Properties predicted by machine learning for possibly hypothetical materials (not calculations)

We ran ML-r2SCAN with hybrid band edges on the Si/amorphous B2Sr2O5 interface (remark: a learned potential made the glass; this method failed a lab check) and found that its electron barrier is 1.8 eV.
When amorphous Nb0.7Zr0.3O2.35 on monolayer WS2 is calculated with ML-r2SCAN with hybrid band edges (remark: a learned potential made the glass; this method failed a lab check), the electron barrier is 0.2 eV.
We ran ML-r2SCAN with hybrid band edges on the 1L MoTe2/amorphous GaYO3 interface (remark: a learned potential made the glass; this method failed a lab check) and found that its electron barrier is 1.5 eV.
When the GaN/amorphous Y2Si2O7 interface is calculated with ML-r2SCAN with hybrid band edges (remark: a learned potential made the glass; this method failed a lab check), the electron barrier is 2.7 eV.